Estimates, from a fitted model

For each compound: ML-estimated Debye temperature θ_D [K]; ML-estimated bulk modulus [GPa]; ML-estimated formation enthalpy [eV/atom]
GeNb2S6 = 286 47.9 -0.9
Ba2Ca (P6/mmm) = 133 11.6 -0.06
ErAl6Fe6 (Cmcm) = 491 137 -0.34
NaPt4Ge12 = 200 110 -0.29
HfNbMo = 273 173 -0.13
LaFeAsO0.78F0.22 = 310 89 -2.0
BaPtPd3 = 231 113 -0.45
I2AlN = 146 15.0 -0.49
MgNiP (F-43m) = 447 113 -0.66
DyCuGe (P6/mmm) = 324 93 -0.70
Fe0.51Co0.49Sb2S4 = 246 39.7 -0.37
Bi2EuMn2 (I4/mmm) = 170 34.7 -0.40
Ca4Sb7Si8 = 293 54 -0.39
Li2Ti2Sb2O (I4/mmm) = 250 64 -1.3
Ti0.15Zr0.85 (P6/mmm) = 289 95 -0.08
Ti0.75Hf0.25O2 (P21/c) = 581 183 -3.4
Al0.8742Ag0.0558B2 = 845 172 -0.11
ZnFe6C6 = 556 200 0.08
MnYBi = 215 59 -0.59
SmFeGe3 = 308 97 -0.50
TaAlSe4 = 202 32.5 -0.9
Ga1.84Ge0.16Ru = 420 173 -0.41
EuIr2 = 216 174 -0.58
SrCrFeSb2 = 215 49.3 -0.44
CaNiSn3 (I4mm) = 222 66 -0.44
LuAgPd4 = 261 147 -0.54
GeMgMnNi = 392 98 -0.30
In4Pd7Ge6 = 245 114 -0.47
CaPt2Ge2 = 195 120 -0.79
Ru0.37Rh0.63 = 506 281 0.00
FePd4 = 296 184 -0.12
SrV2F12 = 276 22.5 -3.0